Estimated by a model fitted to DFT

NiTe2 (0001) grown on Gd3BiO3 (20-1) by estimated r²SCAN+rVV10 (remark: this method failed a lab check: work of separation) -> work of separation 1.3 J/m²
Cu (100) grown on La3TaO7 (110) by estimated r²SCAN+rVV10 (remark: this method failed a lab check: work of separation) -> work of separation 1 J/m²
Fd-3m LaNi2(111) on Pm-3m NdB6(111) by estimated r²SCAN+rVV10 -> work of separation 2.2 J/m²
Pt3Te4 (0001) grown on Yb (111) by estimated r²SCAN+rVV10 -> work of separation 1.7 J/m²
YCu5 (0001) grown on Cu2SnTe3 (010) by estimated r²SCAN+rVV10 -> work of separation 1.6 J/m²
Pb (001) coating on polar orthorhombic hafnia-type HfO2 (210) by estimated r²SCAN+rVV10 (remark: this method failed a lab check: a work of adhesion's change between two substrates) -> work of separation 0.6 J/m²
Al(001) on SrSnO3(001) (orthorhombic perovskite structure) by estimated r²SCAN+rVV10 (remark: this method failed a lab check: a work of adhesion's change between two substrates) -> work of separation 2.5 J/m²
P63/mmc Ti2AlN(0001) on I41md NbAs(001) by estimated r²SCAN+rVV10 -> work of separation 4.5 J/m²
Pm-3m Ni3Si(111) on Cmcm LaRh(010) by estimated r²SCAN+rVV10 -> work of separation 2.7 J/m²
Fd-3m YRh2(110) on Ama2 Sr2GeSe4(100) by estimated r²SCAN+rVV10 (remark: this method failed a lab check: work of separation) -> work of separation 1.7 J/m²
R-3m Bi4Se3(0001) on C2/m SrBi2O4(100) by estimated r²SCAN+rVV10 (remark: this method failed a lab check: work of separation) -> work of separation 0.3 J/m²
NiF2 (101) grown on CuInSe2 (101) by estimated r²SCAN+rVV10 -> work of separation 0.5 J/m²
Tm (0001) grown on ScPt3 (100) by estimated r²SCAN+rVV10 -> work of separation 4.9 J/m²
C2/m Hf2Te(001) on I4/mmm WSi2(001) by estimated r²SCAN+rVV10 -> work of separation 1.8 J/m²
Co2MnGa (110) grown on BaAg5 (0001) by estimated r²SCAN+rVV10 -> work of separation 2.3 J/m²
HfW2 (111) grown on BeAl2O4 (100) by estimated r²SCAN+rVV10 (remark: this method failed a lab check: work of separation) -> work of separation 3 J/m²
Hf3Te2 (001) grown on YN (100) by estimated r²SCAN+rVV10 (remark: this method failed a lab check: work of separation) -> work of separation 0.6 J/m²
LuMg (110) grown on TiRe (100) by estimated r²SCAN+rVV10 -> work of separation 4.5 J/m²
TbTe (100) grown on PdCoO2 (0001) by estimated r²SCAN+rVV10 -> work of separation 3.8 J/m²
NiAl (110) coating on Mo2B (101) by estimated r²SCAN+rVV10 (remark: this method has passed no lab check, and failed one on pairs that react) -> work of separation 3.7 J/m²
I41/amd Sn(100) on Pnnm CrB4(101) by estimated r²SCAN+rVV10 -> work of separation 1.8 J/m²
ZnSe (110) grown on BeS (110) by estimated r²SCAN+rVV10 -> work of separation 0.2 J/m²
ZrN (100) grown on Nb5N6 (10-10) by estimated r²SCAN+rVV10 -> work of separation 2.7 J/m²
Bi2Te2Se (0001) grown on TlBiS2 (0001) by estimated r²SCAN+rVV10 -> work of separation 0.3 J/m²
BaI2 (001) grown on Pr2O2S (0001) by estimated r²SCAN+rVV10 -> work of separation 0.4 J/m²
Cmcm Pd3S(001) on P4/nmm SmSF(001) by estimated r²SCAN+rVV10 (remark: this method failed a lab check: work of separation) -> work of separation 1.2 J/m²
Co3O4 (100) grown on KMgF3 (100) by estimated r²SCAN+rVV10 -> work of separation 1.3 J/m²
Pnma Ru4Si3(001) on P21/c Sr2B2O5(100) by estimated r²SCAN+rVV10 (remark: this method failed a lab check: work of separation) -> work of separation 0.9 J/m²
Ni3Se2 (01-12) grown on Co2MnGe (110) by estimated r²SCAN+rVV10 -> work of separation 2.4 J/m²
Pnnm RuP2(001) on P63/mmc LiNbO2(0001) by estimated r²SCAN+rVV10 -> work of separation 1 J/m²
ZrSi (001) grown on Pt2Ge (11-21) by estimated r²SCAN+rVV10 -> work of separation 3.9 J/m²
Pm-3n Nb3Te(111) on Pm-3m VTc(111) by estimated r²SCAN+rVV10 -> work of separation 5.5 J/m²